Values estimated by a neural network for known or invented materials (not first-principles results).

Sr$_4$TiSn$_2$PtO$_{12}$ (space group P2$_1$) | ML-DFT (r2SCAN) | electron Frohlich coupling: 2.13
MgSnGe2As4 (space group I-4) | ML-DFT (r2SCAN) | electron Frohlich coupling: 0.099
Sr$_2$Ca$_6$ZrSn$_3$O$_{16}$ (space group P4$_2$/ncm) | ML-DFT (r2SCAN) | electron Frohlich coupling: 2.45
Pb$_3$ZrO$_5$ (space group Pca2$_1$) | ML-DFT (r2SCAN) | electron Frohlich coupling: 1.89
K$_2$U$_7$O$_{22}$ (space group Pbam) | ML-DFT (r2SCAN) | electron Frohlich coupling: 11.3
NaLiSb$_2$ (space group P3) | ML-r2SCAN+rVV10 and r2SCAN | electron Frohlich coupling: 0.59
SbSe (space group P2$_1$/c) | ML-r2SCAN+rVV10 and r2SCAN | electron Frohlich coupling: 0.50
CsSi(V2O7)F (space group P21) | ML-DFT (r2SCAN) | electron Frohlich coupling: 10.5
BaB$_2$Se$_4$ (space group Cc) | ML-r2SCAN+rVV10 and r2SCAN | electron Frohlich coupling: 2.77
BeZnSn2As4 (space group I-4) | ML-DFT (r2SCAN) | electron Frohlich coupling: 0.069
monoclinic K3NaLiTeS6 (space group Pm) | ML-r2SCAN+rVV10 and r2SCAN | electron Frohlich coupling: 3.47
CsPrSiSe$_4$ (space group P2$_1$) | ML-r2SCAN+rVV10 and r2SCAN | electron Frohlich coupling: 3.00
NaTl$_3$Mo$_2$O$_8$ (space group C2/m) | ML-DFT (r2SCAN) | electron Frohlich coupling: 6.3
CaLa2Te4 (space group I-42d) | ML-r2SCAN+rVV10 and r2SCAN | electron Frohlich coupling: 1.09
Ba$_6$Cu$_7$F$_{26}$ (space group Immm) | ML-DFT (r2SCAN) | electron Frohlich coupling: 11.6
Zn$_2$O(PO$_4$) (space group C2/m) | ML-DFT (r2SCAN) | electron Frohlich coupling: 5.9
anti-Ruddlesden-Popper Ca$_4$P$_2$O | ML-DFT (r2SCAN) | electron Frohlich coupling: 1.38
Ti(PO$_4$)F (space group C2/c) | ML-DFT (r2SCAN) | electron Frohlich coupling: 5.3
Ba$_3$SrY$_2$Sb$_2$O$_{12}$ (space group R3) | ML-DFT (r2SCAN) | electron Frohlich coupling: 2.36
SrY$_2$F$_8$ (space group C2/m) | ML-DFT (r2SCAN) | electron Frohlich coupling: 5.8
monoclinic SmSb3Se6 (space group P21/m, #11) | ML-r2SCAN+rVV10 and r2SCAN | electron Frohlich coupling: 1.02
Dy$_4$Ta$_3$NbO$_{16}$ (space group Fmmm) | ML-DFT (r2SCAN) | electron Frohlich coupling: 4.4
BaGe$_7$N$_{10}$ (space group Pc) | ML-r2SCAN+rVV10 and r2SCAN | electron Frohlich coupling: 1.41
Mg$_2$O(SO$_4$) (space group C2/m) | ML-DFT (r2SCAN) | electron Frohlich coupling: 3.34
Dy4Te3S4 (space group C2/m) | ML-r2SCAN+rVV10 and r2SCAN | electron Frohlich coupling: 1.24
TlMoO$_4$F (space group C2/m) | ML-DFT (r2SCAN) | electron Frohlich coupling: 4.8
Be$_{13}$In$_3$Cu$_3$Sb$_2$Te$_{16}$ (space group Cm) | ML-DFT (r2SCAN) | electron Frohlich coupling: 0.313
RaZn2TeO6 (space group P-4m2) | ML-DFT (r2SCAN) | electron Frohlich coupling: 1.77
K$_6$CdCl$_8$ (space group Fm-3m) | ML-DFT (r2SCAN) | electron Frohlich coupling: 4.0
Rb2LiNbS4 (space group P1) | ML-r2SCAN+rVV10 and r2SCAN | electron Frohlich coupling: 4.6
C$_6$H$_6$Br$_3$N (space group P2$_1$/m) | ML-DFT (r2SCAN) | electron Frohlich coupling: 4.5
Cu$_2$TiO$_5$ (space group P3) | ML-DFT (r2SCAN) | electron Frohlich coupling: 0.98